crystalline Mo3AlC4 on amorphous ZrO2 with 4.5 O/nm² between them
functional: ML-DFT (r2SCAN)
remark: a learned potential made the glass
unrelaxed work of separation: 3.47 J/m²

Ag3Zn/Al2O3
functional: ML-DFT (r2SCAN)
remark: a learned potential made the glass
unrelaxed work of separation: 0.64 J/m²

crystalline MoCuN2/ZrO2, with 2 interfacial O atoms per nm²
functional: ML-DFT (r2SCAN)
remark: a learned potential made the glass
unrelaxed work of separation: 3.04 J/m²

Rh3La/ZrO2
functional: ML-DFT (r2SCAN)
remark: a learned potential made the glass
unrelaxed work of separation: 2.77 J/m²

Be3W/Al2O3, with 4.5 interfacial O atoms per nm²
functional: ML-DFT (r2SCAN)
remark: a learned potential made the glass
unrelaxed work of separation: 2.67 J/m²

CrMn/HfO2, with 4.5 interfacial O atoms per nm²
functional: ML-DFT (r2SCAN)
remark: a learned potential made the glass
unrelaxed work of separation: 3.05 J/m²

crystalline Si3Tc on amorphous Al2O3
functional: ML-DFT (r2SCAN)
remark: a learned potential made the glass
unrelaxed work of separation: 1.45 J/m²

NiAl/Al2O3
functional: ML-DFT (r2SCAN)
remark: a learned potential made the glass
unrelaxed work of separation: 1.56 J/m²

Tl3Cu on amorphous HfO2 with 7 O/nm² between them
functional: ML-DFT (r2SCAN)
remark: a learned potential made the glass
unrelaxed work of separation: 2.44 J/m²

crystalline Os3WC4/Al2O3
functional: ML-DFT (r2SCAN)
remark: a learned potential made the glass
unrelaxed work of separation: 1.18 J/m²

crystalline W3BeC4/ZrO2, with 7 interfacial O atoms per nm²
functional: ML-DFT (r2SCAN)
remark: a learned potential made the glass
unrelaxed work of separation: 3.04 J/m²

crystalline MgMo/HfO2, with 2 interfacial O atoms per nm²
functional: ML-DFT (r2SCAN)
remark: a learned potential made the glass
unrelaxed work of separation: 3.00 J/m²

crystalline Os on amorphous ZrO2
functional: ML-DFT (r2SCAN)
remark: a learned potential made the glass
unrelaxed work of separation: 1.74 J/m²

largely disordered PdHf/Al2O3
functional: ML-DFT (r2SCAN)
remark: a learned potential made the glass
unrelaxed work of separation: 3.77 J/m²

W3Zn/HfO2
functional: ML-DFT (r2SCAN)
remark: a learned potential made the glass
unrelaxed work of separation: 1.91 J/m²

Bi3Ba/HfSiO4
functional: ML-DFT (r2SCAN)
remark: a learned potential made the glass
unrelaxed work of separation: 1.11 J/m²